Estimated by a model fitted to DFT

ML-estimated DFT-HSE06 gives a Mg dopant on a Si site complexed with a F dopant on a C site (Mg(Si)–F(C)) in 4H-SiC a binding energy Eb (isolated defects minus complex) for EF = Ev + Eg/2 of 3.4 eV.